Surrogate-model predictions for possibly hypothetical materials (not first-principles results):

When PdGe3O8 [Immm] is calculated with ML-HSE06, the predicted band-gap energy is 2.60 eV.
When Be3HgSbBr4O2F3 [Cm] is calculated with ML-HSE06, the predicted band-gap energy is 3.53 eV.
We ran ML-HSE06 on C12H9BrFNO3 [P-1] and found that its predicted band-gap energy is 3.56 eV.
We ran ML-HSE06 on SrTi11O20 [P-1] and found that its predicted band-gap energy is 1.30 eV.